* orthorhombic InIrO4 (Imm2): ML-HSE06 hybrid DFT predicted band-gap energy 0.75 eV
* orthorhombic Mg3Sc4Zn3N8 (Ibam): ML-HSEsol predicted band-gap energy 1.98 eV
* rhombohedral Ta8MoN9 (R3m): ML-HSE06 hybrid DFT predicted band-gap energy 0.00 eV
* rhombohedral Ni2SCl2 (R-3m): ML-HSE06+D3 predicted band-gap energy 2.88 eV
* CaCs2O2 (I41/amd): ML-HSE06 hybrid DFT predicted band-gap energy 3.27 eV
* orthorhombic Pb6Sb2O13 (Imm2): ML-HSE06 hybrid DFT predicted band-gap energy 2.07 eV
* orthorhombic Sc2MgS4 (Pnma): ML-HSE06 hybrid DFT predicted band-gap energy 2.77 eV
* tetragonal PdNb2Se4S2 (I-4m2): ML-HSE06 hybrid DFT predicted band-gap energy 0.00 eV